Estimates, from a fitted model

For each compound: ML-estimated fundamental gap [eV]; ML-estimated Debye temperature [K]; ML-estimated melting point [K]; ML-estimated shear modulus [gigapascals]
In2S2Se2Sr 2.6 216 1300 19.4
Ba4S7 2.7 204 1400 14.9
Cl12Si2Zr 4.9 167 380 5.2
EuMg5S6 2.8 404 1800 40.5
AlCsF6Pt 3.6 263 1100 23.8
Ge0.93Sn0.07 0.54 340 900 45.3
FFeO4Yb2 3.1 391 2000 62
La4O4S4Ti 1.4 325 1900 41.9